KLi3ScOF5 (space group P4/mmm) | ML-DFT (r2SCAN) | isochoric specific heat at 298 K 1.0 J/(g K)